Surrogate-model predictions

NiAl (110)/Li$_{3}$PO$_{4}$ (010) interface
functional: ML-r2SCAN+rVV10
remark: this method failed a lab check: a work of adhesion's change between two substrates
work of separation: 0.58 J/m²